1. Ba4LaErCu6O12 (space group P-421c): ML-r²SCAN and HSE06 electronic contribution to the dielectric constant 4.8
2. NaI(110)/Cu(110) junction, fit 2: ML-r²SCAN+rVV10 (remark: this method failed a lab check) work of separation W_sep 0.8 J m-2
3. barium metagermanate (BaGeO3) (space group Pnma, orthorhombic), N-on-O substitution, in the growth environment that most promotes this defect: ML-r²SCAN with HSE06 band edges (remark: further charges may be stable) defect formation energy E^f for a mid-gap Fermi level 2.7 eV
4. Cd3GeS4 (space group Pmn2_1, orthorhombic): ML-r²SCAN and r²SCAN+rVV10 electronic contribution to the dielectric constant 6.2